ML estimates for known or invented materials (not first-principles results).

## PbCdTiO4 [Imma]
ML-r²SCAN+U results
electron effective mass m*: 1.27 m_e

## ordered BiSe0.5S2.5 [Cmcm]
ML-r²SCAN+rVV10 results
electron effective mass m*: 0.237 m_e

## Li2YAcTe4 [P2/m]
ML-r²SCAN+rVV10 results
electron effective mass m*: 0.45 m_e

## Ca2Ni8MoO19 [R-3m]
ML-r²SCAN+U results
electron effective mass m*: 2.74 m_e

## RbHTeO3 [P-1]
ML-r2SCAN results
electron effective mass m*: 1.24 m_e

## HgZn2In4Se9 [C2]
ML-r²SCAN+rVV10 results
electron effective mass m*: 0.127 m_e

## K2Zr2PbO6 [P2_1/c]
ML-r2SCAN results
electron effective mass m*: 1.10 m_e

## Cs2Y2US6 [C2/m]
ML-r²SCAN+rVV10 results
electron effective mass m*: 8.9 m_e

## Tl2W3O12 [P-1]
ML-r²SCAN+U results
electron effective mass m*: 1.57 m_e

## SrMn5Cl12 [C2/m]
ML-r²SCAN+U+rVV10 results
electron effective mass m*: 3.3 m_e

## Al2GeS [P-4m2]
ML-r2SCAN results
electron effective mass m*: 0.28 m_e

## Zn(SH)Cl [P6_3mc]
ML-r²SCAN+rVV10 results
electron effective mass m*: 0.36 m_e